Surrogate-model predictions

{"compound": "zinc oxide (101̄0)/CuBSe₂ (110)", "method": "ML-predicted r²SCAN+rVV10", "work of separation [J m⁻²]": 0.65}
{"compound": "palladium (111)/barium orthotitanate (001)", "method": "ML-predicted r²SCAN+rVV10", "remark": "this method failed a lab check: work of separation", "work of separation [J m⁻²]": 0.94}
{"compound": "tungsten mononitride (0001)/ditantalum nitride (112̄1̄)", "method": "ML-predicted r²SCAN+rVV10", "work of separation [J m⁻²]": 5.61}
{"compound": "Ta₃Al₂C (100)/tin telluride (100)", "method": "ML-predicted r²SCAN+rVV10", "remark": "this method failed a lab check: work of separation", "work of separation [J m⁻²]": 1.94}
{"compound": "Pd₃Sn (100)/silver tetrafluoroaurate (100)", "method": "ML-predicted r²SCAN+rVV10", "remark": "this method failed a lab check: work of separation", "work of separation [J m⁻²]": 1.18}
{"compound": "cobalt(II) fluoride (100)/cubic zinc sulfide (100)", "method": "ML-predicted r²SCAN+rVV10", "work of separation [J m⁻²]": 1.01}
{"compound": "I41/amd Sn(100) on Fddd TiGe2(010)", "method": "ML-predicted r²SCAN+rVV10", "work of separation [J m⁻²]": 1.29}
{"compound": "C2/m TaSb2(001) on R-3 MgTiO3(01-12)", "method": "ML-predicted r²SCAN+rVV10", "remark": "this method failed a lab check: work of separation", "work of separation [J m⁻²]": 2.36}
{"compound": "tantalum phosphide (001)/calcium iodide (0001)", "method": "ML-predicted r²SCAN+rVV10", "remark": "this method failed a lab check: work of separation", "work of separation [J m⁻²]": 0.47}
{"compound": "Im-3m Ta(110) on R-3m Bi2Te2Se(0001)", "method": "ML-predicted r²SCAN+rVV10", "remark": "this method failed a lab check: work of separation", "work of separation [J m⁻²]": 2.4}
{"compound": "Pm-3m CoGa(111) on P63/mmc Ta3AlC2(0001)", "method": "ML-predicted r²SCAN+rVV10", "work of separation [J m⁻²]": 5.02}
{"compound": "PtSn₂ (111)/zirconium monotelluride (101̄0)", "method": "ML-predicted r²SCAN+rVV10", "work of separation [J m⁻²]": 0.59}
{"compound": "SrAg₅ (101̄0)/silver gallium telluride (110)", "method": "ML-predicted r²SCAN+rVV10", "remark": "this method failed a lab check: work of separation", "work of separation [J m⁻²]": 1.28}
{"compound": "nickel (111)/Bi₂Te₂Se (0001)", "method": "ML-predicted r²SCAN+rVV10", "remark": "this method failed a lab check: work of separation", "work of separation [J m⁻²]": 1.46}
{"compound": "CuAl (101̄)/YCo₅ (0001)", "method": "ML-predicted r²SCAN+rVV10", "work of separation [J m⁻²]": 3.87}
{"compound": "lanthanum hexaboride (111)/SrTl (111)", "method": "ML-predicted r²SCAN+rVV10", "work of separation [J m⁻²]": 1.6}
{"compound": "Fm-3m Pt(100) on I-42d AgInSe2(103)", "method": "ML-predicted r²SCAN+rVV10", "remark": "this method failed a lab check: work of separation", "work of separation [J m⁻²]": 2.31}
{"compound": "Pnma TiB(001) on R-3m KNdS2(10-14)", "method": "ML-predicted r²SCAN+rVV10", "remark": "this method failed a lab check: work of separation", "work of separation [J m⁻²]": 1.53}
{"compound": "niobium monoboride (111)/platinum (100)", "method": "ML-predicted r²SCAN+rVV10", "work of separation [J m⁻²]": 5.6}
{"compound": "ruthenium (0001)/tellurium dioxide (101)", "method": "ML-predicted r²SCAN+rVV10", "remark": "this method failed a lab check: work of separation", "work of separation [J m⁻²]": 1.41}
{"compound": "Ag(001) on Pd-ended PdCoO2(0001) (delafossite structure)", "method": "ML-predicted r²SCAN+rVV10", "remark": "this method has passed no lab check, and failed one on pairs that react", "work of separation [J m⁻²]": 3.16}
{"compound": "yttrium platinum antimonide (110)/ceria (110)", "method": "ML-predicted r²SCAN+rVV10", "work of separation [J m⁻²]": 1.5}
{"compound": "Fm-3m TbAs(100) on P63/mmc Ru(0001)", "method": "ML-predicted r²SCAN+rVV10", "work of separation [J m⁻²]": 2.76}
{"compound": "Ti₅Al₂C₃ (0001)/scandium monogermanide (111)", "method": "ML-predicted r²SCAN+rVV10", "work of separation [J m⁻²]": 3.23}
{"compound": "I-4 Ti3Ge(110) on Pnma Ni2Si(001)", "method": "ML-predicted r²SCAN+rVV10", "work of separation [J m⁻²]": 3.9}
{"compound": "Mo₂GaC (0001)/gold (110)", "method": "ML-predicted r²SCAN+rVV10", "work of separation [J m⁻²]": 3.5}
{"compound": "nickel diantimonide (010)/niobium phosphide (103)", "method": "ML-predicted r²SCAN+rVV10", "work of separation [J m⁻²]": 1.29}
{"compound": "rhombohedral gallium oxide (0001)/potassium telluride (111)", "method": "ML-predicted r²SCAN+rVV10", "work of separation [J m⁻²]": 0.74}
{"compound": "VFeSb (110)/tricalcium tungstate (101̄)", "method": "ML-predicted r²SCAN+rVV10", "work of separation [J m⁻²]": 2.02}
{"compound": "YAg (110)/RbHoS₂ (101̄4)", "method": "ML-predicted r²SCAN+rVV10", "remark": "this method failed a lab check: work of separation", "work of separation [J m⁻²]": 1.18}
{"compound": "copper indium telluride (001)/zinc chloride (010)", "method": "ML-predicted r²SCAN+rVV10", "work of separation [J m⁻²]": 0.77}
{"compound": "Ta₃B₂ (110)/Gd₂BiO₂ (103)", "method": "ML-predicted r²SCAN+rVV10", "work of separation [J m⁻²]": 2.69}